K₂Y₂ZrO₆ [C2/m, monoclinic] by ML-r²SCAN+rVV10 shifted to the HSE06 gap → estimated offset of the absorption onset above the band gap 0.290 eV
Ce(SO₃)Br [P6̄2c, hexagonal] by ML-r²SCAN+U and HSE06 → highest e_31,f under substrate clamping 0.50 C/m2
Y₃Zr₄ [P4̄b2, tetragonal] by ML-r2SCAN → energy of the lowest-lying plasmon 13.0 eV
Cd₆Ge₂RuO₁₂ [P2₁, monoclinic] by ML-r2SCAN → largest spin magnetic moment in an atom-centered sphere 1.06 Bohr magnetons